All results below come from a machine-learned surrogate that estimates what the named method would give; none is a calculation or measurement. Some random noise has been added.

For the attachment energy (one extra neutral interstitial joining a neutral cluster, positive if bound) for the complex formed when interstitial H joins a vacancy with four S on neighbouring lattice sites in Ge (Fd-3m), the estimated HSE06 value is 1.81 eV.
In this work, the segregation energy per dopant atom for the ZrGa (relaxed from COD 1522708)/Si(110) interface with substitutional Sb on the Si site (remark: an idealized interface) at the estimated r2SCAN level is about -0.98 eV.
In the estimated r2SCAN description of substitutional Sn at the interface that Ge(001) forms with Bi (remark: an idealized interface), the segregation energy (negative when the best interface site is more stable than a site inside the semiconductor) is -0.3 eV.
The short answer is that the estimated HSE06 defect-pair binding energy (all species neutral, positive for attraction) for a single O vacancy and one Sc atom in an interstitial position in adjacent positions in the BeO (P63mc) lattice is 1.77 eV.
At the estimated HSE06 level, the interstitial binding energy (relative to the existing neutral cluster and a distant neutral interstitial, positive if bound) for Nb at an interstitial site held at the vacancy-dopant cluster SnV in Ge (Fd-3m) is 2.9 eV.
At the estimated r2SCAN level, the impurity-modified work of separation for fluorite-type NiSi2(111) covered first with 11.0 atoms of C per square nanometre and then with TiAl(101) (remark: not checked against measurements) is about 1.9 J/m2.
Evaluating the segregation energy (final minus initial energy as the dopant leaves the semiconductor interior for the best interface site) for one F atom in an interstitial position in the interfacial region of IrSi (MnP type)/SiGe(001) (remark: an idealized interface) with estimated r2SCAN gives about -0.6 eV.
We consider a single Ni interstitial at the Lu3Si5 (AlB2 type with ordered vacancies)/Si(111) interface (remark: an idealized interface), for which the estimated r2SCAN dopant segregation energy (best interface site relative to the semiconductor interior, negative if the interface is preferred) is about -1.22 eV.
Turning to a pair of adjacent defects in SiGe, ordered as zinc blende (the real alloy is random) comprising H occupying one Si site and Zr occupying one Si site, the estimated HSE06 neutral-pair binding energy amounts to about 1.99 eV.
What does estimated HSE06 give for the neutral-state binding energy of a defect pair in Al2O3 (C2/m) with the As_O substitutional defect next to an extra Zr atom between lattice sites? 5.57 eV.
Estimated HSE06 association energy (energy released on pairing, with all species neutral) for an interstitial Zn atom directly beside the Au interstitial in hexagonal La2O3: about 4.1 eV.
The pair binding strength (energy by which the neutral pair lies below its separate neutral constituents) for a pair of adjacent defects in monolayer WS2 comprising the Co adatom and substitutional H on the S site, according to estimated HSE06, is 2.3 eV.
With estimated r2SCAN, the work of separation after relaxation for NiAl(110) on olivine-type BeAl2O4(100) with Cr at a dose of 1.0e15 cm^-2 between them (remark: not checked against measurements) is 1.91 J/m².
For a complex of one vacancy and four Te on adjoining lattice sites in silicon after capturing an extra W atom between lattice sites, the interstitial binding energy (relative to the existing neutral cluster and a distant neutral interstitial, positive if bound) expected from estimated HSE06 is about 0.4 eV.
Our estimated HSE06 estimate of the binding energy (cost of moving the two defects far apart, all species neutral) for an interstitial Zn atom directly beside a single Sb atom replacing O in θ-Al2O3 is about 2.72 eV.
In the case of Pt on the Si sublattice adjacent to the Nb_i defect in SiGe, ordered as zinc blende (the real alloy is random), the neutral complex binding energy from estimated HSE06 is about 1.9 eV.
